Values estimated by a neural network for materials that may not exist (not first-principles results)

triclinic Zr2InMo3O9 (P-1) / ML-r²SCAN+U / single-crystal elastic constant C66 55 GPa
rhombohedral TlLiF2 (R-3m) / ML-HSE / predicted Eg (direct) 4.3 eV